La4N2Te3 in C2/c, No. 15, Mn substitutional on La
functional: ML-r2SCAN+rVV10 with HSE06 band edges
remark: further charges may be stable
transition level ε(+1/0) measured from the VBM: 0.42 eV

Ca2Si3AsRh2 in Pnma, No. 62
functional: ML-r2SCAN meta-GGA
predicted bandgap: 0.00 eV

TiNi7Y7LiF40 in P1, No. 1
functional: ML-r2SCAN+U
predicted bandgap: 3.73 eV

Lu2CaO4 in Pnma, No. 62, Lu on the Ca site, in the growth that favours it most
functional: ML-r2SCAN with HSE06 band edges
remark: further charges may be stable
defect formation energy E^f for a mid-gap Fermi level: -0.92 eV